These calculated values have been blurred a little, so none is exact.

Here the segregation energy relative to the bulk for B for Ge in plane 2 (site 3, with 1 Ge and 3 Si as neighbours) at a contact of amorphous Ti0.33(Si,Ge)0.67 on Si0.5Ge0.5, sample 1 is given by approximate r2SCAN (Ansatz, unrelaxed) as 0.07 eV.
Based on approximate r2SCAN (VASP, unrelaxed, k points: 4), the segregation energy relative to the bulk for phosphorus incorporated on the silicon site surrounded by 1 Ti, 1 Ge and 2 Si (plane 1, site 1) in sample 3 of Si0.5Ge0.5 contacted with amorphous Ti0.50(Si,Ge)0.50 is estimated at -0.9 eV.
The value we adopt for the approximate r2SCAN (VASP, relaxed, k points: 4) segregation energy relative to the bulk of Ga for Ge in plane 5 (site 3, with 1 Ge and 3 Si as neighbours) at a contact of amorphous Ti0.50(Si,Ge)0.50 on Si0.5Ge0.5, sample 4 is -0.16 eV.
The approximate HSE06 with spin–orbit coupling prediction for the segregation energy relative to the bulk of the Ga_Si defect coordinated to 3 Ge and 1 Si at site 1 in plane 3 of Si0.5Ge0.5/a-Ti0.50(Si,Ge)0.50 junction sample 17 is about -0.52 eV.
[approximate r2SCAN (VASP, relaxed, spin orbit: False)] The segregation energy relative to the bulk for Sb_Si in the film at the a-Ti0.50Si0.50/Si interface (sample 4, site 2, neighbors: 5 Ti, 2 Si) is -1.2 eV.
Based on approximate HSE06 with spin–orbit coupling, the segregation energy relative to the bulk for the P-for-Si substitution at plane 4, site 3 (4-fold coordinated by Si) in a-Co0.50Si0.50-on-Si contact sample 2 is estimated at -0.6 eV.
The entry for Sb for Si in plane 1 (site 5, with 4 Ti and 2 Si as neighbours) at a contact of amorphous Ti0.50(Si,Ge)0.50 on Si0.5Ge0.5, wide sample 4 records the approximate HSE06 (Ansatz, unrelaxed) segregation energy relative to the bulk as about -1.1 eV.
Note on As for Ge in the film (site 4, with 4 Ti, 1 Ge and 2 Si as neighbours) at a contact of amorphous Ti0.62(Si,Ge)0.38 on Si0.5Ge0.5, sample 1: segregation energy relative to the bulk with approximate HSE06 with spin–orbit coupling is -1.28 eV.
Our approximate HSE06 with spin–orbit coupling estimate of the segregation energy relative to the bulk for P for Ge in the film (site 7, with 8 Ti and 1 Si as neighbours) at a contact of amorphous Ti0.62(Si,Ge)0.38 on Si0.5Ge0.5, sample 1 is about -2.02 eV.
Going by approximate r2SCAN (VASP, relaxed), the segregation energy relative to the bulk for an amorphous Ti0.50(Si,Ge)0.50 contact to Si0.5Ge0.5 (sample 13) with one Ge atom in the film (site 1, coordinated to 5 Ti and 1 Ge) replaced by Ga should be about -0.5 eV.
At the approximate r2SCAN (VASP, relaxed) level, the segregation energy relative to the bulk for Sn at film void site 1 (neighbors Ti ×4, Si ×5) in a-Ti0.50Si0.50/Si contact stack sample #12 is about -0.21 eV.
Checked the approximate r2SCAN (VASP, unrelaxed, k points: 3) segregation energy relative to the bulk for Al for Si in plane 3 (site 1, with 1 Ge and 3 Si as neighbours) at a contact of amorphous Ti0.50(Si,Ge)0.50 on Si0.5Ge0.5, wide sample 3 and got about 0.16 eV.
